Estimated by a model fitted to DFT

[surrogate HSE06] m-HfO2, B_Hf-N_i complex: E_B (neutral) = 3.67 eV
[surrogate HSE06] 4H-SiC, In at a site normally held by Si next to O at a site normally held by C: stabilization energy of the pair in In_Si(-1) + O_C(0) → In_Si–O_C(-1) = 1.15 eV